Estimated by a model fitted to DFT

[ML-r2SCAN+rVV10] Ti2InN (0001) covered by TiSe2 (0001): work per unit area to separate the interface into two free surfaces = 2.7 J m-2
[ML-r2SCAN+rVV10] NiSi (001) covered by HfSi (210): work per unit area to separate the interface into two free surfaces = 3.27 J m-2
[ML-r2SCAN+rVV10] Ir2P (110) covered by IrO2 (100): work per unit area to separate the interface into two free surfaces = 2.57 J m-2
[ML-r2SCAN+rVV10] P42/nmc ZrO2(100) on F-43m AlSb(110): work per unit area to separate the interface into two free surfaces = 1.23 J m-2
[ML-r2SCAN+rVV10] NbP (101) covered by Dy (10-10): work per unit area to separate the interface into two free surfaces = 3.77 J m-2
[ML-r2SCAN+rVV10] NaInS2 (10-14) covered by Cu3NbSe4 (100): work per unit area to separate the interface into two free surfaces = 0.76 J m-2
[ML-r2SCAN+rVV10] P-3m1 CaMg2Bi2(10-11) on P42/mnm MnF2(101): work per unit area to separate the interface into two free surfaces = 0.85 J m-2
[ML-r2SCAN+rVV10] TiAl3 (101) covered by TaSi2 (10-11): work per unit area to separate the interface into two free surfaces = 3.25 J m-2
[ML-r2SCAN+rVV10] Nb3Ge (100) covered by Cu (100): work per unit area to separate the interface into two free surfaces = 3.67 J m-2
[ML-r2SCAN+rVV10] AlAs (100) covered by NiSb2 (101) (remark: this method failed a lab check: work of separation): work per unit area to separate the interface into two free surfaces = 1.05 J m-2
[ML-r2SCAN+rVV10] Sn (100) in contact with PbWO4 (001) (remark: this method failed a lab check: a work of adhesion's change between two substrates): reversible work per unit area to separate the interface into two free surfaces = 0.39 J m-2
[ML-r2SCAN+rVV10] MgAu (100) covered by HfB2 (11-20): work per unit area to separate the interface into two free surfaces = 2.78 J m-2
[ML-r2SCAN+rVV10] CrN (100) covered by TaNi2 (110) (remark: this method failed a lab check: work of separation): work per unit area to separate the interface into two free surfaces = 2.43 J m-2
[ML-r2SCAN+rVV10] Pm-3m BaSnO3(110) on P42/mmc PtS(101): work per unit area to separate the interface into two free surfaces = 1.14 J m-2
[ML-r2SCAN+rVV10] TiW (100) [bcc (100)] covered by SrNb4O6 (001): work per unit area to separate the interface into two free surfaces = 2.1 J m-2
[ML-r2SCAN+rVV10] Sr3P4 (110) covered by TiAl3 (001) (remark: this method failed a lab check: work of separation): work per unit area to separate the interface into two free surfaces = 1.53 J m-2
[ML-r2SCAN+rVV10] PbO (100) covered by Cu (110) (remark: this method failed a lab check: work of separation): work per unit area to separate the interface into two free surfaces = 0.89 J m-2
[ML-r2SCAN+rVV10] La(111) on AlF3(10−10) (rhombohedral trifluoride structure) (remark: this method failed a lab check: a work of adhesion's change between two substrates): reversible work per unit area to separate the interface into two free surfaces = 1.45 J m-2
[ML-r2SCAN+rVV10] K2Te (111) covered by RhSi (111) (remark: this method failed a lab check: work of separation): work per unit area to separate the interface into two free surfaces = 0.84 J m-2
[ML-r2SCAN+rVV10] Mo2N (001) covered by LuS (100): work per unit area to separate the interface into two free surfaces = 1.93 J m-2
[ML-r2SCAN+rVV10] K2PtCl4 (111) covered by ErAs (100) (remark: this method failed a lab check: work of separation): work per unit area to separate the interface into two free surfaces = 0.58 J m-2
[ML-r2SCAN+rVV10] BaO2 (110) covered by SrO (100): work per unit area to separate the interface into two free surfaces = 0.56 J m-2
[ML-r2SCAN+rVV10] Ag3Sn (100) covered by ScPt3 (100): work per unit area to separate the interface into two free surfaces = 2.94 J m-2
[ML-r2SCAN+rVV10] Ti6Ge5 (011) covered by Zr5Al3C (10-11): work per unit area to separate the interface into two free surfaces = 3.99 J m-2